Approximate values from a learned model for real and hypothetical materials (not calculations):

With ML-DFT (r2SCAN), we obtain for SrMg3Si4O12 (C2) an electronic contribution to the dielectric constant of 2.77.
With ML-DFT (r2SCAN), we obtain for SrNb2O6 (strontium metaniobate) (P2_1/c) an electronic contribution to the dielectric constant of 4.74.
Calculations on Cu2WO4 (I-42d) with ML-hybrid DFT (HSE06) yield an electronic contribution to the dielectric constant of 4.31.
With ML-r2SCAN+U and HSE06, we obtain for Cu2As2O7 (copper pyroarsenate) (Fdd2) an electronic contribution to the dielectric constant of 3.44.
Calculations on K2BeGeSe4 (I-42m) with ML-r2SCANh yield an electronic contribution to the dielectric constant of 4.74.
Calculations on KSrCl3 (Pm-3m) with ML-hybrid DFT (HSE06) yield an electronic contribution to the dielectric constant of 2.35.
Calculations on K5S5Br (Pmn2_1) with ML-DFT (r2SCAN) yield a r2SCAN high-frequency relative permittivity of 3.10.
Calculations on Ba4Nb2WO12 (P6_1) with ML-hybrid DFT (HSE06) yield an electronic contribution to the dielectric constant of 4.00.
With ML-r2SCAN+U and HSE06, we obtain for Mg8Si7SnO24 (P-3) an electronic contribution to the dielectric constant of 2.78.
Calculations on CuNiSbSe3 (P2_12_12_1) with ML-DFT (r2SCAN) yield a r2SCAN high-frequency relative permittivity of 22.0.
With ML-DFT (r2SCAN), we obtain for Ca3Zr2O7 (P2_1/c) an electronic contribution to the dielectric constant of 4.03.
With ML-DFT (r2SCAN), we obtain for TlCuSiS3 (P-1) a r2SCAN high-frequency relative permittivity of 6.31.